formula	symmetry	case	functional	remark	result
amorphous Ge21As36S43	-	-	an ML model of a learned potential	-	ρ_mass 3.40 g/cm^3
amorphous Te₆₉Se₂₅W₆	-	-	ML-r²SCAN with HSE06's shift	a learned potential made the glass; this method failed a lab check	estimated optical gap E_opt from Tauc extrapolation 0.62 eV
triclinic FeTl₁₇Ir₆O₃₆	No. 1	-	ML-HSE06	-	estimated E_gap 0.08 eV
cubic Pr₈Sc₅Mn₁₅Rh₁₂	No. 229	-	ML-r2SCAN	-	G-modulus 42.4 GPa
monoclinic SrTi₂La₂S₈	No. 9	-	ML-r2SCAN	-	hole effective mass m_h* 1.21 m_0
orthorhombic CaAgScS₃	No. 63	S interstitial migration, path: the easiest	ML-r²SCAN+rVV10 on a learned potential's paths	-	diffusion energy barrier 0.46 eV
CaLuF5	C2/c	(110) surface, from the bulk band edges	ML-HSE06	-	E_vac − E_VBM 9.93 eV
orthorhombic Ca₃Fe₃Bi₂	No. 62	Fe–Bi antisite pair, charge: 0	ML-r2SCAN	-	energy cost of swapping two nearby atoms 2.04 eV